Surrogate-model predictions

Mo(110) [Im-3m] grown on VN(100) [Fm-3m] / ML-estimated r²SCAN+rVV10 / work of separation 3.08 J/m²
Co2MnGe(110) [Fm-3m] grown on K3P(0001) [P63/mmc] / ML-estimated r²SCAN+rVV10 (remark: this method failed a lab check: work of separation) / work of separation 0.79 J/m²
Ca(100) [Fm-3m] grown on PdCoO2(01-15) [R-3m] / ML-estimated r²SCAN+rVV10 / work of separation 3.05 J/m²
Ta3B2(100) [P4/mbm] grown on Tc(10-11) [P63/mmc] / ML-estimated r²SCAN+rVV10 / work of separation 5.83 J/m²
TaIr3(100) [Pm-3m] grown on Ba3MgNb2O9(01-11) [P-3m1] / ML-estimated r²SCAN+rVV10 (remark: this method failed a lab check: work of separation) / work of separation 3.47 J/m²
CoSi(110) [P213] grown on Ta5Si3(101) [I4/mcm] / ML-estimated r²SCAN+rVV10 / work of separation 3.88 J/m²
SrS(100) [Fm-3m] grown on ZrCoBi(110) [F-43m] / ML-estimated r²SCAN+rVV10 / work of separation 0.89 J/m²
R-3m RbDyO2(10-14) on I-42d CuInSe2(101) / ML-estimated r²SCAN+rVV10 / work of separation 0.56 J/m²
P-31m Li2ZrF6(10-10) on Pm-3m Ca3SnO(100) / ML-estimated r²SCAN+rVV10 / work of separation 0.69 J/m²
Pt(110) [Fm-3m] grown on NaCl(100) [Fm-3m] / ML-estimated r²SCAN+rVV10 (remark: this method failed a lab check: work of separation) / work of separation 0.88 J/m²
V2MoO8(010) [Cmm2] grown on ZrS3(001) [P21/m] / ML-estimated r²SCAN+rVV10 / work of separation 0.24 J/m²
V(110) deposited on CaWO4(001) / ML-estimated r²SCAN+rVV10 (remark: this method failed a lab check: a work of adhesion's change between two substrates) / work of separation 2.21 J/m²